formula & symmetry & method & sunlight absorbed by an opaque piece [%] \\
\hline
La4Y3Ti4S14 & Cmm2 & ML-DFT (r2SCAN) & 70.7 \\
ScCu2Si6Ni4Au2 & Cm & ML-DFT (r2SCAN) & 42.9 \\
YSc2Au4Ge4 & Immm & ML-DFT (r2SCAN) & 47.7 \\
Ba2Y2ZrBi5As4 & P2/m & ML-r2SCAN+rVV10 & 51.9 \\
Ta5GaGe2 & I4/mcm & ML-DFT (r2SCAN) & 44.5 \\
TiVB4 & P6/mmm & ML-DFT (r2SCAN) & 39.7 \\
LaRh4Sc6 & I-42m & ML-DFT (r2SCAN) & 44.1 \\
Ti4Mn7Nb2Fe21 & R-3m & ML-DFT (r2SCAN) & 38.9 \\
MnAuIr2 & I4/mmm & ML-DFT (r2SCAN) & 32.6 \\
CuSn3Te4 & P4/mmm & ML-r2SCAN+rVV10 & 35.1 \\
ThMgRh2 & Fm-3m & ML-DFT (r2SCAN) & 44.0 \\
Y5Lu2CdSn11P2 & P-4m2 & ML-DFT (r2SCAN) & 38.2 \\